Rough figures, taken from calculations and perturbed at random

approximate HSE06 gives the O(C)-V(C) complex in 3C-carborundum a complex binding energy for p-type limit, EF = Ev (positive means attraction) of -1.65 eV.